Compound	Space group	Theory	Predicted electronic band gap [eV]
La3ScSb2	P3m1	ML-r²SCAN+rVV10	0.00